YV2Si2 [P-3m1], V and Si on each other's sites, charge: 0 by ML-r²SCAN -> total energy change on exchanging the positions of two nearby atoms 2.9 eV
cubic Mn-V-Ga compound Mn₂VGa [#225], single Mn ↔ V site swap, charge: 0 by ML-r²SCAN -> total energy change on exchanging the positions of two nearby atoms 0.2 eV
tetragonal Mn-Ni-Rh compound MnNi₆Rh [#123], single Rh ↔ Mn site swap, charge: 0 by ML-r²SCAN -> total energy change on exchanging the positions of two nearby atoms -0.1 eV
CuAlSe2 [I-42d], Cu and Al on each other's sites, charge: 0 by ML-r²SCAN -> total energy change on exchanging the positions of two nearby atoms 1.3 eV
monoclinic Ca-Zn-Al compound Ca₂Zn₃Al [#8], single Ca ↔ Zn site swap, charge: 0 by ML-r²SCAN -> total energy change on exchanging the positions of two nearby atoms 1.9 eV
orthorhombic Ba₇SrSi₄O₁₆ [#36], single Ba ↔ Si site swap, charge: 0 by ML-r²SCAN -> total energy change on exchanging the positions of two nearby atoms 5.8 eV
orthorhombic Te₂WO₆ [#29], single Te ↔ W site swap, charge: 0 by ML-r²SCAN -> total energy change on exchanging the positions of two nearby atoms 1.7 eV
trigonal zirconium chromium phosphide (ZrCr₅P₃) [#147], single Zr ↔ P site swap, charge: 0 by ML-r²SCAN -> total energy change on exchanging the positions of two nearby atoms 3.8 eV
monoclinic magnesium zirconium oxide (MgZrO₃) [#14], single Mg ↔ Zr site swap, charge: 0 by ML-r²SCAN -> total energy change on exchanging the positions of two nearby atoms 1.0 eV
orthorhombic V-Rh-Pt compound VRhPt [#63], single Rh ↔ Pt site swap, charge: 0 by ML-r²SCAN -> total energy change on exchanging the positions of two nearby atoms 0.1 eV
rhombohedral ordered Ge₀.₅Sn₀.₅ [#160], single Ge ↔ Sn site swap, charge: 0 by ML-r2SCAN+rVV10 -> total energy change on exchanging the positions of two nearby atoms 0.0 eV
Al2S [P31m], Al and S on each other's sites, charge: 0 by ML-r2SCAN+rVV10 -> total energy change on exchanging the positions of two nearby atoms 1.8 eV
orthorhombic Cu₂SO₄ [#70], single Cu ↔ S site swap, charge: 0 by ML-r²SCAN -> total energy change on exchanging the positions of two nearby atoms 4.2 eV
orthorhombic Hf₄CN₃ [#65], single C ↔ N site swap, charge: 0 by ML-r²SCAN -> total energy change on exchanging the positions of two nearby atoms 0.0 eV
Gd2Ni2O5 [C2/c], Ni and O on each other's sites, charge: 0 by ML-r²SCAN -> total energy change on exchanging the positions of two nearby atoms 6.3 eV
Sb3S8 [R-3], Sb and S on each other's sites, charge: 0 by ML-r²SCAN -> total energy change on exchanging the positions of two nearby atoms 1.7 eV